Machine-learning estimates, not calculations

| Crystal | Theory | Remark | Work of separation [J/m²] |
|---|---|---|---|
| cubic LuPd (110)/orthorhombic Sb<sub>2</sub>S<sub>3</sub> (100) stack | estimated r2SCAN+rVV10 | this method failed a lab check: work of separation | 1.9 |
| monoclinic CoGe (110)/tetragonal TiAl<sub>3</sub> (112) stack | estimated r2SCAN+rVV10 | - | 3.3 |
| fcc Al (100)/tetragonal MgF<sub>2</sub> (101) stack | estimated r2SCAN+rVV10 | this method failed a lab check: work of separation | 0.3 |
| hexagonal Ti<sub>5</sub>Si<sub>3</sub> (10-11)/β′-NbRu (101) stack | estimated r2SCAN+rVV10 | - | 4.3 |
| Y(0001) on Al2O3(0001) (corundum structure) | estimated r2SCAN+rVV10 | this method failed a lab check: a work of adhesion's change between two substrates | 2.1 |
| hexagonal PtSb (10-11)/hexagonal Pd<sub>2</sub>Ge (10-10) stack | estimated r2SCAN+rVV10 | - | 2.5 |
| Fm-3m Ac(100) on C2/m Nb2Se(100) | estimated r2SCAN+rVV10 | - | 1.8 |
| tetragonal TiAlN<sub>2</sub> (001) [rock salt (100)]/cubic Pd<sub>13</sub>Te<sub>3</sub> (100) stack | estimated r2SCAN+rVV10 | - | 2.6 |
| tetragonal Y<sub>2</sub>BiO<sub>2</sub> (103)/hexagonal Co (10-10) stack | estimated r2SCAN+rVV10 | - | 1.8 |
| tetragonal BaTiO<sub>3</sub> (100)/rhombohedral CaUO<sub>4</sub> (01-12) stack | estimated r2SCAN+rVV10 | - | 1 |
| P6/mmm ScB2(10-11) on I-42d CuPN2(100) | estimated r2SCAN+rVV10 | this method failed a lab check: work of separation | 2.9 |
| hexagonal Re (10-11)/tetragonal VNi<sub>3</sub> (101) stack | estimated r2SCAN+rVV10 | - | 5.7 |